ML-r²SCAN gives Tm3YTe6 (space group Ia-3, #206) (temperature: 300) a direction-averaged phonon thermal conductivity of the isotopically pure crystal at room temperature from the Boltzmann transport equation with r2SCAN of 2.17 W/mK. ML-r²SCAN predicts that ZnRh2Se4 (space group Fd-3m, #227) has a direction-averaged phonon thermal conductivity of the isotopically pure crystal at room temperature from the Boltzmann transport equation with r2SCAN of 15.3 W/mK. ML-r²SCAN gives Lu2UO6 (space group Immm, #71) a direction-averaged phonon thermal conductivity of the isotopically pure crystal at room temperature from the Boltzmann transport equation with r2SCAN of 7.6 W/mK. ML-r²SCAN predicts that Sr2In2O5 (space group C2/m, #12) (absolute temperature 300 K) has a phonon thermal conductivity of the isotopically pure crystal of 5.1 W/mK. ML-r2SCAN+rVV10 gives AlSCl (space group P21/c) a direction-averaged phonon thermal conductivity of the isotopically pure crystal at room temperature from the Boltzmann transport equation with r2SCAN of 1.87 W/mK. ML-r²SCAN gives pyrochlore erbium ruthenate (absolute temperature 300 K) a phonon thermal conductivity of the isotopically pure crystal of 4.4 W/mK. ML-r2SCAN+rVV10 predicts that Cd2SnSiP4 (space group I-4, #82) has a direction-averaged phonon thermal conductivity of the isotopically pure crystal at room temperature from the Boltzmann transport equation with r2SCAN of 12.7 W/mK. ML-r²SCAN gives Ba3Bi4 (space group Fdd2) (at 300 K) a phonon thermal conductivity of the isotopically pure crystal of 0.60 W/mK. ML-r²SCAN gives TlInSe3 (space group P21/m) (at 300 K) a phonon thermal conductivity of the isotopically pure crystal of 0.56 W/mK. ML-r2SCAN+U predicts that Bi2CuCoO6 (space group I4/mcm, #140) (absolute temperature 300 K) has a phonon thermal conductivity of the isotopically pure crystal of 2.62 W/mK. ML-r2SCAN+rVV10 predicts that MgScCrS4 (space group Imma, #74) has a direction-averaged phonon thermal conductivity of the isotopically pure crystal at room temperature from the Boltzmann transport equation with r2SCAN of 13.5 W/mK. ML-r²SCAN predicts that YSnF7 (space group P2_1/c, #14) (absolute temperature 300 K) has a phonon thermal conductivity of the isotopically pure crystal of 2.42 W/mK. ML-r²SCAN gives Ag3BP2PbO9 (space group P4_3, #78) (absolute temperature 300 K) a phonon thermal conductivity of the isotopically pure crystal of 0.71 W/mK. ML-r2SCAN+D4 gives YInS3 (space group P2_1/m, #11) a direction-averaged phonon thermal conductivity of the isotopically pure crystal at room temperature from the Boltzmann transport equation with r2SCAN of 1.99 W/mK. ML-r²SCAN gives Sr3YTiO6 (space group R-3c, #167) (absolute temperature 300 K) a phonon thermal conductivity of the isotopically pure crystal of 4.4 W/mK. ML-r²SCAN predicts that vanadium pentoxide (space group Pnma, #62) (absolute temperature 300 K) has a phonon thermal conductivity of the isotopically pure crystal of 3.21 W/mK. ML-r2SCAN+rVV10 predicts that lutetium oxysulfide (space group P6_3/mmc, #194) (temperature: 300) has a direction-averaged phonon thermal conductivity of the isotopically pure crystal at room temperature from the Boltzmann transport equation with r2SCAN of 17.5 W/mK. ML-r²SCAN predicts that Sc6Zn3As2Pb3O18 (space group Pnma) (at 300 K) has a phonon thermal conductivity of the isotopically pure crystal of 1.57 W/mK. ML-r²SCAN predicts that CePrF6 (space group P321, #150) (absolute temperature 300 K) has a phonon thermal conductivity of the isotopically pure crystal of 2.18 W/mK. ML-r2SCAN+rVV10 gives C12H16CuN4O4 (space group P2_1/c, #14) a direction-averaged phonon thermal conductivity of the isotopically pure crystal at room temperature from the Boltzmann transport equation with r2SCAN of 1.54 W/mK. ML-r2SCAN+rVV10 predicts that Hf2Tl2Cu2Te3S3 (space group P-1, #2) has a direction-averaged phonon thermal conductivity of the isotopically pure crystal at room temperature from the Boltzmann transport equation with r2SCAN of 0.68 W/mK. ML-r²SCAN gives CdIn4As4S (space group R3m, #160) a direction-averaged phonon thermal conductivity of the isotopically pure crystal at room temperature from the Boltzmann transport equation with r2SCAN of 13.8 W/mK. ML-r²SCAN gives Be15MnS16 (space group I-43m) (at 300 K) a phonon thermal conductivity of the isotopically pure crystal of 50 W/mK. ML-r²SCAN predicts that CeTi3O8 (space group P1, #1) has a direction-averaged phonon thermal conductivity of the isotopically pure crystal at room temperature from the Boltzmann transport equation with r2SCAN of 2.94 W/mK. ML-r²SCAN predicts that ThAsH (space group P-6m2) (temperature: 300) has a direction-averaged phonon thermal conductivity of the isotopically pure crystal at room temperature from the Boltzmann transport equation with r2SCAN of 26.9 W/mK. ML-r2SCAN+rVV10 gives Ba4Sr4MgAs3P5 (space group P-62m, #189) (temperature: 300) a direction-averaged phonon thermal conductivity of the isotopically pure crystal at room temperature from the Boltzmann transport equation with r2SCAN of 2.31 W/mK. ML-r²SCAN gives MgCaO2 (space group R-3m, #166) a direction-averaged phonon thermal conductivity of the isotopically pure crystal at room temperature from the Boltzmann transport equation with r2SCAN of 12.7 W/mK. ML-r2SCAN+rVV10 gives NaBaLaBr6 (space group P-31c, #163) (temperature: 300) a direction-averaged phonon thermal conductivity of the isotopically pure crystal at room temperature from the Boltzmann transport equation with r2SCAN of 0.49 W/mK. ML-r2SCAN+rVV10 predicts that Ba16Pd2SeS13 (space group C2/m, #12) (absolute temperature 300 K) has a phonon thermal conductivity of the isotopically pure crystal of 3.3 W/mK. ML-r2SCAN+U predicts that KNi3(PO4)(P2O7) (space group P-3m1, #164) (absolute temperature 300 K) has a phonon thermal conductivity of the isotopically pure crystal of 3.4 W/mK. ML-r2SCAN+U+rVV10 gives manganese tetrafluoride (space group P2_1/c, #14) (absolute temperature 300 K) a phonon thermal conductivity of the isotopically pure crystal of 2.41 W/mK. ML-r²SCAN predicts that NaCu5As2S8 (space group Pm, #6) (temperature: 300) has a direction-averaged phonon thermal conductivity of the isotopically pure crystal at room temperature from the Boltzmann transport equation with r2SCAN of 1.31 W/mK.